# Values estimated by a neural network for materials that may not exist (not simulated directly)

Compound & Space group & Case & Theory & Remark & Result \\
\hline
Li$_8$SbNb$_7$O$_{24}$ & R3 & vacancy-mediated Li self-diffusion, ion charge: 1, path: the easiest & ML-r2SCAN on a learned potential's paths & - & E$_{mig}$ 1.29 eV \\
Rb$_2$Y$_2$Ag$_2$Bi$_4$Mo$_5$P$_4$ & C2/m & - & ML-r2SCAN meta-GGA & - & enthalpy of formation -0.57 eV atom⁻¹ \\
non-crystalline Ag$_{12}$Ga$_{11}$Se$_{77}$ & - & - & ML-r2SCAN+rVV10 & a learned potential made the glass & formation energy E$_f$ -0.10 eV atom⁻¹ \\
SiS$_2$ & P2$_1$/c & Si-site P (PSi), in the growth limit that most favours this defect & ML-r2SCAN+rVV10 with HSE06 band edges & further charges may be stable & formation energy for E$_F$ in the middle of the band gap 0.69 eV \\
tetragonal BaSrTi$_2$O$_6$(100) [perovskite (110)]/orthorhombic GaO$_2$H(100) & - & - & ML-r2SCAN+rVV10 & this method failed a lab check & ideal work of separation (W$_{sep}$) 1.25 J/m^2 \\
Sn$_3$TeSe$_2$ & P2$_1$/c & - & ML-r2SCAN+rVV10 & - & effective mass (holes) 0.282 m0 \\
BaIn$_2$O$_4$ & P2$_1$/m & O-site H (HO) & ML-HSE06 hybrid DFT & further charges may be stable & transition level ε(+/0) measured from the VBM 3.55 eV \\
YHfTaZnMo4 & I-4 & - & ML-r2SCAN meta-GGA & - & shear modulus 53 GPa \\